About these data: all values are estimated by a machine-learned model of the named method and are neither calculated nor measured. Some random noise has been added.

The surrogate HSE06 hybrid DFT pairing energy (energy released on pairing) for neutral defects for a defect pair of a substitutional Cd impurity and a substitutional Ag impurity in Si is about 1.0 eV.
In the surrogate HSE06 hybrid DFT description of interstitial Al next to interstitial W in tetragonal SrTiO3 (I4/mcm), the binding energy of the complex (neutral pair from neutral constituents, energy released on pairing) is about 1.51 eV.
Surrogate r2SCAN+rVV10 film-substrate work of separation (including relaxation, with the impurity remaining on the surface where it is more stable) for the Y(0001)/HfC(001) (rock salt type) interface with fluorine at an areal density of 8.4 nm^-2 (remark: this method has passed no lab check, and failed one on pairs that react): about 1.9 J m-2.
The surrogate r2SCAN meta-GGA result for the dopant segregation energy (positive if the dopant prefers the semiconductor interior to every interface site) of zinc substituting for Si where LaSi$_{2}$ meets SiGe(001) (remark: an idealized interface) is -1.25 eV.
According to surrogate r2SCAN+rVV10, the relaxed film-substrate work of separation for TeO$_{2}$(101) (paratellurite type) coated with Ti(0001), with 1.2e15 boron atoms per square centimetre at the boundary (remark: this method failed a lab check: a work of adhesion's change between two substrates) equals 3.2 J m-2.
Checked the surrogate HSE06 hybrid DFT binding energy (positive if bound) for neutral pair from neutral constituents for bromine at the germanium position paired with a sodium interstitial defect (Br_Ge–Naᵢ) in zinc-blende Si₀.₅Ge₀.₅ (ordered alloy) and got 1.8 eV.
In this work, the separation energy per unit area (after relaxation, impurity kept on the side that minimizes the energy) for Cu(111) on CaO(001) (rock salt type) with 1.4e15 atoms/cm² of hydrogen between them (remark: this method failed a lab check: a work of adhesion's change between two substrates) at the surrogate r2SCAN+rVV10 level is about 0.8 J m-2.
For Os(0001)/YF$_{3}$(001) (β-YF3 type) with fluorine at an areal density of 2.3 nm^-2 between film and substrate (remark: this method failed a lab check: a work of adhesion's change between two substrates), surrogate r2SCAN+rVV10 gives the work of adhesion (energy per area to part the interface into relaxed surfaces, leaving the impurity where the energy is lower) as 0.67 J m-2.
With the surrogate HSE06 hybrid DFT functional, the binding energy (positive if they attract) (between neutral defects) for interstitial vanadium complexed with an Ag substitutional on Zr in monoclinic ZrO₂ (P2₁/c) works out to about 6.5 eV.
Estimated relaxed work of separation (cost per unit area of detaching the film, with the impurity on the more favourable face) for the W(110)/NbN(110) (rock salt type) interface with a sheet density of 6.1e14 aluminum atoms per cm² (remark: this method has passed no lab check, and failed one on pairs that react) (surrogate r2SCAN+rVV10): 4.1 J m-2.
The surrogate r2SCAN meta-GGA prediction for the dopant segregation energy (best interface site relative to the semiconductor interior, negative if the interface is preferred) of an extra zirconium atom between lattice sites sitting between the Pd$_{2}$Si film and the Ge(111) surface (remark: an idealized interface) is -2.8 eV.
As for a vacant site bordered by four Te in substitutional positions in diamond cubic elemental silicon after capturing an extra hafnium atom between lattice sites (remark: all defects neutral), the interstitial-to-cluster binding energy with surrogate HSE06 hybrid DFT comes out at about 0.52 eV.
For substitutional tin at the interface that SiGe(110) forms with Nb$_{3}$Au$_{2}$ (remark: an idealized interface), we find the surrogate r2SCAN meta-GGA bulk-to-interface transfer energy (dopant energy at the best interface site minus that in the semiconductor) to be -0.27 eV.
The surrogate r2SCAN meta-GGA result for the relaxed film-substrate work of separation of Pt(001) bonded to La$_{2}$SiO$_{5}$(100) (X1 oxyorthosilicate type) with 2.9 atoms/nm² of fluorine in between (remark: not checked against measurements) is 0.8 J m-2.
The surrogate r2SCAN meta-GGA segregation energy per atom (most stable interface position minus a position inside the semiconductor) for substitutional aluminum in the interfacial region of Eu/Si(001) (remark: an idealized interface) is -1.2 eV.
According to surrogate HSE06 hybrid DFT, the pairing energy (> 0 is attractive) for neutral pair from neutral constituents for a vacancy of Ca next to interstitial C in CaF2 (Fm-3m) equals about 6.0 eV.
[surrogate r2SCAN meta-GGA] The work of separation after relaxation for In$_{2}$O$_{3}$(11-20) (corundum structure) covered first with 9.4 atoms/nm² of carbon and then with Co(0001) (remark: not checked against measurements) is 1.8 J m-2.
In the case of the Se_Si substitutional defect at the interface between V and SiGe(110) (remark: an idealized interface), the segregation energy from surrogate r2SCAN meta-GGA is about -2.6 eV.
